Estimates, from a fitted model

# ML-estimated fusion temperature [K]; ML-estimated bulk modulus K [GPa]; ML-estimated formation enthalpy [eV/atom]; ML-estimated thermal conductivity [W/m·K]; ML-estimated highest optical mode frequency [cm-1]
Ba1.99Ca0.01MgB2Te6: 1060 24.6 -0.8 0.88 710
MoS2Cl12: 361 10.3 -0.54 1.24 550
potassium neodymium fluoride K3NdF6: 1278 34.5 -3.5 1.78 430
RbCoBO3: 1283 56 -2.1 2.57 1200
Gd6Cu7Sn16 intermetallic: 1152 75 -0.47 17.4 210
Mn3CuS2 (Pnma): 1328 69 -0.61 2.69 330
neodymium yttrium oxide NdYO3: 2451 149 -3.8 2.53 610
O6SbTl9: 766 25.4 -0.76 0.79 480